Estimates, from a fitted model

For each compound: ML-estimated bandgap [eV]; ML-estimated volume per atom [Å³]
In₈N₈O₅ 1.69 12.5
Eu(CrSe2)2 1.09 22
BGeSbTe4 0.65 28
Rb₁.₉₂Cs₀.₀₈PtI₆ 1.30 39
SrMgZnN₂ 2.17 14.4
Cs₂AgBiBr₅.₉I₀.₁ 2.16 36
K₂PtLi₄I₂N₄ 2.23 20
LaSmIn₃BO₉ 3.85 13.1
Tl₄SiSe₄ 1.60 29
MnZn(GeP2)2 1.34 20
Pb0.4Ca0.3Sr0.3S0.15Mo0.85O4 3.45 14.1
Li₂Ga₂Se₀.₈Te₀.₂S₃ 3.46 21
SrFeSi₂O₆ 3.21 12.0
Na₃Ca₃InAs₄ 1.34 26
CsCl₀.₉Br₀.₁ 7.76 36
SrTb₂Se₄ 2.20 27
Hg₂SbS₂I₃ 2.14 33
Cu7GeS5I 1.74 18.2
LiSm(TeO3)2 3.71 14.9
Be₀.₁₇Ni₀.₈₃O 3.90 8.8
Sr₂.₉₄Ba₀.₀₆SiO 0.84 26
I41/amd Lu0.48Tb0.52SbO4 4.05 13.3
Cs₃Bi₀.₅₉Sb₁.₄₁Br₉ (P-3m1, no. 164) 2.43 38
Rb₀.₉Li₀.₁Sb 0.70 41
GaAs0.23Sb0.77 0.66 27
Be₀.₉₂Cu₀.₀₈O 4.22 7.8
Al₂GeS (I-42d, no. 122) 1.83 22
ReOSe 1.02 15.3
K₈Fe₂AuF₁₅ 2.82 16.8
LiCu₃InTe₄ 1.24 26
Cs₀.₇₁Rb₀.₂₉SnI₃ 1.36 45
ScRbSe₂ 2.40 27